Estimated by a model fitted to DFT

{"compound": "Ca(111)/cubic perovskite-structured KMgF₃(110)", "method": "estimated r2SCAN+rVV10", "remark": "this method failed a lab check: a work of adhesion's change between two substrates", "work of separation [J m⁻²]": 0.63}
{"compound": "monoclinic InGa₃N₄(010) [wurtzite (11-20)] covered by orthorhombic Nb₂C(100)", "method": "estimated r2SCAN+rVV10", "remark": "this method failed a lab check: work of separation", "work of separation [J m⁻²]": 3.13}
{"compound": "CoAl(110)/scheelite-structured HfGeO₄(112)", "method": "estimated r2SCAN+rVV10", "remark": "this method failed a lab check: a work of adhesion's change between two substrates", "work of separation [J m⁻²]": 2.21}
{"compound": "P42/mnm Ti2N(210) on P4/mmm MnPt(110)", "method": "estimated r2SCAN+rVV10", "work of separation [J m⁻²]": 3.71}
{"compound": "rhombohedral KDyS₂(101̄4) covered by hexagonal Li₃As(101̄0)", "method": "estimated r2SCAN+rVV10", "work of separation [J m⁻²]": 0.61}
{"compound": "Rh(001)/FeSi-structured RhSi(110)", "method": "estimated r2SCAN+rVV10", "remark": "this method has passed no lab check, and failed one on pairs that react", "work of separation [J m⁻²]": 4.35}
{"compound": "Fm-3m Ca(110) on P6322 Ni3N(0001)", "method": "estimated r2SCAN+rVV10", "work of separation [J m⁻²]": 3.21}
{"compound": "Fm-3m Co2FeAl(100) on Fm-3m Co2MnGa(111)", "method": "estimated r2SCAN+rVV10", "work of separation [J m⁻²]": 5.01}
{"compound": "Cmcm Ta3N5(001) on F-43m InAs(110)", "method": "estimated r2SCAN+rVV10", "work of separation [J m⁻²]": 0.68}
{"compound": "cubic GaN(110) covered by hexagonal Ti(0001)", "method": "estimated r2SCAN+rVV10", "remark": "this method failed a lab check: work of separation", "work of separation [J m⁻²]": 4.03}
{"compound": "cubic Cu(111) covered by cubic Na(111)", "method": "estimated r2SCAN+rVV10", "work of separation [J m⁻²]": 1.29}
{"compound": "cubic PbS(100) covered by cubic LuRh₂(100)", "method": "estimated r2SCAN+rVV10", "remark": "this method failed a lab check: work of separation", "work of separation [J m⁻²]": 1.99}
{"compound": "Zr(0001)/B-terminated aluminium diboride-structured TiB₂(0001)", "method": "estimated r2SCAN+rVV10", "remark": "this method has passed no lab check, and failed one on pairs that react", "work of separation [J m⁻²]": 7.43}
{"compound": "trigonal Si₃N₄(101̄0) covered by orthorhombic CaSnO₃(100)", "method": "estimated r2SCAN+rVV10", "work of separation [J m⁻²]": 3.81}
{"compound": "monoclinic As₂Se₃(010) covered by cubic NbN(100)", "method": "estimated r2SCAN+rVV10", "remark": "this method failed a lab check: work of separation", "work of separation [J m⁻²]": 0.69}
{"compound": "Rh(001)/TiO2-terminated cubic perovskite-structured SrTiO₃(001)", "method": "estimated r2SCAN+rVV10", "remark": "this method failed a lab check: a work of adhesion's change between two substrates", "work of separation [J m⁻²]": 1.75}
{"compound": "cubic GeTe(100) covered by cubic Ar(100)", "method": "estimated r2SCAN+rVV10", "work of separation [J m⁻²]": 0.14}
{"compound": "orthorhombic ZnGeN₂(010) covered by cubic Cu(100)", "method": "estimated r2SCAN+rVV10", "remark": "this method failed a lab check: work of separation", "work of separation [J m⁻²]": 2.07}
{"compound": "orthorhombic CuTe(001) covered by trigonal Ag₂F(101̄0)", "method": "estimated r2SCAN+rVV10", "work of separation [J m⁻²]": 0.65}
{"compound": "I4/mmm TiH2(101) on P4/mmm BaNb4O6(001)", "method": "estimated r2SCAN+rVV10", "work of separation [J m⁻²]": 1.27}
{"compound": "P63/mmc Be(10-10) on Pmn21 Te2SO7(010)", "method": "estimated r2SCAN+rVV10", "remark": "this method failed a lab check: work of separation", "work of separation [J m⁻²]": 0.66}
{"compound": "Hf(0001)/Ti-terminated 211 MAX-structured Ti₂SC(0001)", "method": "estimated r2SCAN+rVV10", "remark": "this method has passed no lab check, and failed one on pairs that react", "work of separation [J m⁻²]": 3.87}
{"compound": "Rh(001)/ζ-Fe2N-structured Mo₂C(110)", "method": "estimated r2SCAN+rVV10", "remark": "this method has passed no lab check, and failed one on pairs that react", "work of separation [J m⁻²]": 4.98}
{"compound": "Fd-3m LiZn(110) on Pm-3m SrMg(100)", "method": "estimated r2SCAN+rVV10", "work of separation [J m⁻²]": 1.46}